Pt<sub>7</sub>GaAs<sub>2</sub>S<sub>2</sub> [I4/mmm, no. 139]; ML-DFT (r2SCAN); resistivity–mean free path product along the worst axis: 89 ×10⁻¹⁶ Ω m²
Ti<sub>2</sub>NiB<sub>2</sub> [P2<sub>1</sub>/m, no. 11]; ML-DFT (r2SCAN); minimum unscreened plasma frequency: 2.1 eV